Estimates for ideal, clean interfaces

Pnma BiF3(101) on P-62m CaAgP(10-10) by surrogate r2SCAN+rVV10 -> work of separation W_sep 1.81 J m-2